Estimates, from a fitted model

# ML-estimated fundamental gap [eV]; ML-estimated volume per atom [Å³]; ML-estimated enthalpy of formation [eV/atom]; ML-estimated thermal conductivity [W/(m K)]; ML-estimated Debye temperature θ_D [K]
Pb2.05Sn0.95O4: 2.61 16.51 -1.4 1.8 238
Sr3In2As4: 0.81 28.3 -0.9 1.5 237
Ce2NiPO6: 2.42 12.42 -3.1 3.1 424
BiCr3(BO3)4: 2.84 9.85 -2.4 5.6 593
BaMgSc2O5: 4.95 13.09 -3.5 2.9 508
K2YbAgAs2Se6: 1.22 27.7 -0.9 0.58 167
Er0.96La0.04CrO3: 3.24 10.92 -3.2 3.8 527
RbBaSmSi3O9: 6.19 15.41 -3.3 1.3 395